Neural-network predictions for materials that may not exist (not simulated directly).

Crystal; Space group; Method; Volume [Å³/atom]
La6 N1 Ni2; P21/c; ML-r2SCAN; 27.4